{"compound": "monoclinic Au2Mg3Zr", "space_group": "C2/m", "method": "ML-r²SCAN", "shear elastic modulus [GPa]": 29.3}
{"compound": "trigonal Sc6Ti3Si12Mo10", "space_group": "P-3m1", "method": "ML-r²SCAN", "shear elastic modulus [GPa]": 109}
{"compound": "monoclinic AgBiW2O8 (silver bismuth tungstate)", "space_group": "C2/c", "method": "ML-r²SCAN", "shear elastic modulus [GPa]": 38.2}
{"compound": "SrSi4S3", "space_group": "P3m1", "method": "ML-r²SCAN+rVV10", "shear elastic modulus [GPa]": 31.4}
{"compound": "triclinic Pr2(Zr2O4)(HPO3)2·4H2O", "space_group": "P-1", "method": "ML-r²SCAN", "shear elastic modulus [GPa]": 26.2}
{"compound": "Ti2Pt2GaSb", "space_group": "I-42d", "method": "ML-r²SCAN", "shear elastic modulus [GPa]": 62}
{"compound": "triclinic FeMn2Ba6N6", "space_group": "P1", "method": "ML-r²SCAN", "shear elastic modulus [GPa]": 21.1}
{"compound": "orthorhombic Ni2CrVMgSr2O8", "space_group": "Imma", "method": "ML-r²SCAN+U", "shear elastic modulus [GPa]": 75}